Learned estimates of DFT results for materials that may not exist

[ML-r2SCAN+rVV10] monolayer α-In2Se3 (octahedral In down) contacted by TaN(110): unrelaxed work of separation W_sep = 4.54 J/m^2
[ML-DD-RSH-CAM] La2Te3O12 (P-1), v_O defect (remark: further charges may be stable): (0/-) acceptor level above the valence band = 4.60 eV